* monolayer MoSe2 on Nb(110): ML-r2SCAN+rVV10 with HSE06 band edges (remark: this method failed a lab check) electron barrier 0.76 eV
* PtS₂ monolayer/ZrTe₂: ML-r2SCAN+rVV10 with HSE06 band edges (remark: this method failed a lab check) electron barrier 0.79 eV